Surrogate-model predictions

Task: estimate the estimated HSE06 result for Ba(Ti) diffusing via V(Ti) in charge state -6 in TiO2 [P42/mnm] (rutile).
Answer: migration energy 2.12 eV

Q: What does ML-HSE06 give for I atom at an interstitial site carrying total charge -1 in HfSiO4 [I41/amd] (zircon-type)?
A: The diffusion barrier is 0.32 eV.

Task: estimate the ML-estimated r2SCAN result for Cr migration by the interstitial mechanism in HfZrO4 [Pc] (ordered ferroelectric, charge +3).
Answer: migration barrier 2.39 eV

Q: What does surrogate HSE06 give for interstitially diffusing As [+5] in LaAlO3 [R-3c] (rhombohedral)?
A: The energy barrier for diffusion (excluding formation) is 2.73 eV.

Q: What does estimated r2SCAN give for Hf_int carrying total charge +2 in AlN [P63mc] (wurtzite)?
A: The migration barrier is 1.89 eV.

Q: What does estimated HSE06 give for the 0 state of Fe(i) in GaAs [F-43m] (zinc-blende)?
A: The migration barrier is 0.54 eV.

Q: What does ML-r2SCAN give for the F_Se-V_Se pair in the +1 charge state in ZnSe [F-43m] (zinc-blende)?
A: The migration energy is 2.16 eV.

Q: What does ML-estimated r2SCAN give for Ge_Zn + V_Zn complex carrying total charge -2 in ZnTe [F-43m] (zinc-blende)?
A: The migration barrier is 1.56 eV.